zinc beryllium sulfide ZnBe13S15 (No. 156), (01-11) surface plane, from the bulk band edges
functional: ML-HSE06
E_vac − E_CBM: 3.69 eV

Sr-Mg-Al compound SrMg9Al2 (No. 141)
functional: ML-r2SCAN
solar absorptance of an opaque sample: 22.3 %

nickel rhodium tin oxide NiRh2SnO6 (No. 1)
functional: ML-r2SCAN
highest LO frequency of the IR-active modes: 679 cm^-1

thallium cobalt indium chloride TlCoInCl6 (No. 5)
functional: ML-r²SCAN+U+rVV10 shifted to the HSE06 gap
Δn (long-wavelength limit): 0.0169